Crystal	Method	Remark	Young's modulus [GPa]
amorphous Zr83Zn12Ba5 oxide	ML-r²SCAN+rVV10	a learned potential made the glass	127
amorphous 46Ta$_2$O$_5$-41Nb$_2$O$_5$-13Sc$_2$O$_3$ (mol%)	ML-r²SCAN+rVV10	a learned potential made the glass	82